# Predictions of a model fitted to DFT for materials that may not exist (not first-principles results)

glassy WO3-Al2O3 (33.3 mol% Al2O3, balance WO3) by ML-r2SCAN with HSE06's shift (remark: a learned potential made the glass; this method failed a lab check) -> predicted Tauc bandgap Eg 4.30 eV